Surrogate-model predictions

rhombohedral gallium oxide (0001) on rhombohedral rubidium iodate (112̄0) was studied in ML-estimated r²SCAN+rVV10, where its ideal work of separation equals 0.8 J/m2.
Within ML-estimated r²SCAN+rVV10, rhombohedral indium fluoride (011̄2) on zircon-type zirconium silicate (100) is found to have an ideal work of separation of 1.6 J/m2.
Td-WTe₂(001) on cubic LaZn(100) was studied in ML-estimated r²SCAN+rVV10, where its ideal work of separation equals 1.6 J/m2.
tetragonal pentatungsten trisilicide (101) on cubic iridium(111) was studied in ML-estimated r²SCAN+rVV10, where its ideal work of separation equals 5.3 J/m2.
Within ML-estimated r²SCAN+rVV10, orthorhombic BiTi₈O₇(010) on tetragonal bismuth oxyfluoride (001) (remark: this method failed a lab check: work of separation) is found to have an ideal work of separation of 0.8 J/m2.
Within ML-estimated r²SCAN+rVV10, cubic LaRh₂(111) on cubic scandium monoselenide (100) is found to have an ideal work of separation of 1.5 J/m2.
Within ML-estimated r²SCAN+rVV10, the interface between lanthanum(111) and zirconium carbide (110) (rock salt type) (remark: this method has passed no lab check, and failed one on pairs that react) is found to have an ideal work of separation of 3.4 J/m2.
tetragonal CuMnAs(001) on perovskite calcium stannate (001) was studied in ML-estimated r²SCAN+rVV10 (remark: this method failed a lab check: work of separation), where its ideal work of separation equals 1.9 J/m2.
cubic TmAu(110) on cubic LaNi₂(100) was studied in ML-estimated r²SCAN+rVV10, where its ideal work of separation equals 2.5 J/m2.
hexagonal nickel antimonide (0001) on cubic indium antimonide (110) was studied in ML-estimated r²SCAN+rVV10 (remark: this method failed a lab check: work of separation), where its ideal work of separation equals 1.9 J/m2.
monoclinic Ni₃Sn₄(201̄) on tetragonal CoPt(101) was studied in ML-estimated r²SCAN+rVV10, where its ideal work of separation equals 2.9 J/m2.
the interface between calcium(111) and lithium phosphate (110) (lithiophosphate type) was studied in ML-estimated r²SCAN+rVV10 (remark: this method failed a lab check: a work of adhesion's change between two substrates), where its ideal work of separation equals 0.5 J/m2.
Within ML-estimated r²SCAN+rVV10, monoclinic Ir₄Si₅(001) on tetragonal zirconium dihydride (101) is found to have an ideal work of separation of 3.3 J/m2.
Pm-3m FeRh(110) on I4/mmm XeF2(101) was studied in ML-estimated r²SCAN+rVV10 (remark: this method failed a lab check: work of separation), where its ideal work of separation equals 3 J/m2.
Within ML-estimated r²SCAN+rVV10, WC-type molybdenum phosphide (101̄0) on hexagonal Nb₃S₄(112̄0) is found to have an ideal work of separation of 1.1 J/m2.
cubic cesium fluoride (100) on rhombohedral Sb₂Te₂Se(0001) was studied in ML-estimated r²SCAN+rVV10, where its ideal work of separation equals 0.2 J/m2.
P-4m2 InGaP2(100) [zincblende (110)] on F-43m AlP(100) was studied in ML-estimated r²SCAN+rVV10, where its ideal work of separation equals 1.2 J/m2.
Within ML-estimated r²SCAN+rVV10, cubic LaRu₂(100) on bcc sodium(100) is found to have an ideal work of separation of 1.3 J/m2.
Within ML-estimated r²SCAN+rVV10, monoclinic Ta₂Se₃(101̄) on C15 MgCu₂(100) is found to have an ideal work of separation of 1.2 J/m2.
Pnma Ni3B(010) on I-42d CuInS2(101) was studied in ML-estimated r²SCAN+rVV10 (remark: this method failed a lab check: work of separation), where its ideal work of separation equals 2.7 J/m2.
tetragonal Hf₅Te₄(110) on hexagonal SrAg₅(112̄1) was studied in ML-estimated r²SCAN+rVV10, where its ideal work of separation equals 1.3 J/m2.
Within ML-estimated r²SCAN+rVV10, cubic zinc sulfide (100) on orthorhombic barium titanate (010) is found to have an ideal work of separation of 0.7 J/m2.
tetragonal tantalum phosphide (001) on hexagonal Sc₅Ge₃(0001) was studied in ML-estimated r²SCAN+rVV10, where its ideal work of separation equals 3.3 J/m2.
body-centered tetragonal indium(101) on hexagonal LaGa₂(0001) was studied in ML-estimated r²SCAN+rVV10, where its ideal work of separation equals 2 J/m2.